Machine-learning estimates, not calculations

[surrogate HSE06] baddeleyite (zirconium oxide), Zr interstitial adjacent to C at an interstitial site (remark: shallow levels aren't counted): (2+/4+) thermodynamic transition level above the valence band edge = 2.37 eV
[ML-estimated HSE06] monoclinic hafnium dioxide, O interstitial adjacent to B at the Hf position: E_b for Fermi level at the conduction band minimum (positive if bound) = -0.24 eV
[surrogate HSE06] zinc-blende InP [F-43m], N on P's site next to a vacancy of In (remark: shallow levels aren't counted): (−/0) thermodynamic transition level above the valence band edge = 0.39 eV
[ML-predicted HSE06] HZO [Pc], Zn at the Zr position adjacent to an O antisite on the Hf site, ordered alloy (remark: shallow levels aren't counted): (4−/3−) thermodynamic transition level above the valence band edge = 3.48 eV
[ML-estimated HSE06] zincblende gallium(III) arsenide, Cr at an interstitial site adjacent to Sn at the Ga position (remark: shallow levels aren't counted): (+/2+) thermodynamic transition level above the valence band edge = 0.61 eV
[ML-HSE06] beta-silicon nitride [P63/m], Ta at the Si position adjacent to B at the Si position: E_b for (B_Si-Ta_Si)^× from B_Si′ + Ta_Si^• (positive if bound) = 0.9 eV
[ML-r2SCAN] CdTe [F-43m], C migration by the vacancy mechanism, zinc-blende, on Te's site, paired with a vacancy of Te, charge +2: migration barrier = 1.32 eV
[ML-estimated HSE06] alpha-quartz SiO2 [P3221], Mg on Si's site next to interstitial C: E_b for neutral pair from neutral constituents (positive if bound) = 5.39 eV